Machine-learning estimates, not calculations

Co2FeAl(100) on a V2AlC(0001) substrate / estimated r²SCAN+rVV10 / work of separation: 5.17 J/m²
Ba2SnO4(001) on a Ca4As2O(001) substrate / estimated r²SCAN+rVV10 / work of separation: 0.69 J/m²
SnO2(110) on a BaS(100) substrate / estimated r²SCAN+rVV10 / work of separation: 0.88 J/m²
YPt3(110) on a NaN3(11-20) substrate / estimated r²SCAN+rVV10 (remark: this method failed a lab check: work of separation) / work of separation: 0.97 J/m²
NdPt2(100) on a Mo2N(001) substrate / estimated r²SCAN+rVV10 / work of separation: 2.88 J/m²
Fd-3m MgSc2S4(100) on I-42m Ag2ZnSnS4(001) / estimated r²SCAN+rVV10 / work of separation: 0.54 J/m²
CaZrO3(010) on a Ba2PdF6(100) substrate / estimated r²SCAN+rVV10 / work of separation: 1.48 J/m²
Hf5Si3(0001) on a PbBr2(001) substrate / estimated r²SCAN+rVV10 (remark: this method failed a lab check: work of separation) / work of separation: 1.79 J/m²
Rb2TeCl6(111) on a K3Sb(10-10) substrate / estimated r²SCAN+rVV10 / work of separation: 0.32 J/m²
F-43m AlSb(100) on Pnnm OsSb2(110) / estimated r²SCAN+rVV10 / work of separation: 1.17 J/m²
P42/mnm TaO2(100) on I4/mcm TiSb2(112) / estimated r²SCAN+rVV10 / work of separation: 1.44 J/m²
Cd(10-10) on a Dy2O2Te(103) substrate / estimated r²SCAN+rVV10 (remark: this method failed a lab check: work of separation) / work of separation: 0.7 J/m²